Estimates for ideal, clean interfaces

Within ML-estimated r2SCAN+rVV10, a Cu(111)/YMg(110) stack is found to have an ideal work of separation of 2.77 J m-2. Cmcm Sr3Sn2O7(100) on P-42m AgIn5Se8(001) was studied in ML-estimated r2SCAN+rVV10, where its ideal work of separation equals 0.55 J m-2. Within ML-estimated r2SCAN+rVV10, an YSF(10$\bar{1}$0)/SrHCl(001) stack is found to have an ideal work of separation of 0.22 J m-2. the Sr(001)–PtCoO$_2$(01$\bar{1}$2) (delafossite type) interface was studied in ML-estimated r2SCAN+rVV10 (remark: this method has passed no lab check, and failed one on pairs that react), where its ideal work of separation equals 2.22 J m-2. Within ML-estimated r2SCAN+rVV10, a TbHg(111)/YbHg(111) stack is found to have an ideal work of separation of 2.57 J m-2. Within ML-estimated r2SCAN+rVV10, a BaAg$_5$(0001)/PbBrF(001) stack (remark: this method failed a lab check: work of separation) is found to have an ideal work of separation of 0.44 J m-2. a Nb$_3$B$_2$(110)/Y$_3$Ge$_5$(010) stack was studied in ML-estimated r2SCAN+rVV10, where its ideal work of separation equals 2.84 J m-2. a Co$_2$FeAl(111)/Li(110) stack was studied in ML-estimated r2SCAN+rVV10, where its ideal work of separation equals 2.46 J m-2. Within ML-estimated r2SCAN+rVV10, a trigonal SiO$_2$(10$\bar{1}$0)/ZnPtF$_6$(01$\bar{1}$2) stack is found to have an ideal work of separation of 3.02 J m-2. a Pt$_3$Si(11$\bar{1}$)/hexagonal Co(0001) stack was studied in ML-estimated r2SCAN+rVV10, where its ideal work of separation equals 3.82 J m-2. Within ML-estimated r2SCAN+rVV10, a Ni(100)/MgAs$_4$(101) stack (remark: this method failed a lab check: work of separation) is found to have an ideal work of separation of 2.52 J m-2. a Re(0001)/NdGaO$_3$(110) stack was studied in ML-estimated r2SCAN+rVV10 (remark: this method failed a lab check: work of separation), where its ideal work of separation equals 1.76 J m-2. Within ML-estimated r2SCAN+rVV10, the TiN(001)–Y$_2$SiO$_5$(001) (X2 oxyorthosilicate type) interface (remark: this method failed a lab check: a work of adhesion's change between two substrates) is found to have an ideal work of separation of 0.97 J m-2. a PrH$_2$(110)/MgBr$_2$(0001) stack was studied in ML-estimated r2SCAN+rVV10 (remark: this method failed a lab check: work of separation), where its ideal work of separation equals 0.32 J m-2. Within ML-estimated r2SCAN+rVV10, a LaPb$_3$(110)/orthorhombic SrZrO$_3$(001) stack (remark: this method failed a lab check: work of separation) is found to have an ideal work of separation of 1.05 J m-2. Within ML-estimated r2SCAN+rVV10, the Fe(110)–CoSi$_2$(111) (fluorite type) interface (remark: this method has passed no lab check, and failed one on pairs that react) is found to have an ideal work of separation of 3.84 J m-2. a PdCu$_3$(110)/GaP(110) stack was studied in ML-estimated r2SCAN+rVV10 (remark: this method failed a lab check: work of separation), where its ideal work of separation equals 2.22 J m-2. Within ML-estimated r2SCAN+rVV10, P4/mbm V3B2(110) on Pnma FeB(110) is found to have an ideal work of separation of 5.15 J m-2. a ZrTe(10$\bar{1}$0)/TbAs(100) stack was studied in ML-estimated r2SCAN+rVV10, where its ideal work of separation equals 0.47 J m-2. Within ML-estimated r2SCAN+rVV10, the Ce(111)–Ca-terminated CaTiO$_3$(010) (orthorhombic perovskite type) interface (remark: this method failed a lab check: a work of adhesion's change between two substrates) is found to have an ideal work of separation of 1.57 J m-2. Pnma Ir2Si(001) on Fm-3m Cs2GeF6(111) was studied in ML-estimated r2SCAN+rVV10 (remark: this method failed a lab check: work of separation), where its ideal work of separation equals 0.35 J m-2. Within ML-estimated r2SCAN+rVV10, a PtIn$_2$(110)/ScGe(010) stack is found to have an ideal work of separation of 1.73 J m-2. Within ML-estimated r2SCAN+rVV10, a W$_2$C(010)/CsCuO(100) stack (remark: this method failed a lab check: work of separation) is found to have an ideal work of separation of 1.58 J m-2. a RhSi(110)/YCuS$_2$(001) stack was studied in ML-estimated r2SCAN+rVV10 (remark: this method failed a lab check: work of separation), where its ideal work of separation equals 0.71 J m-2.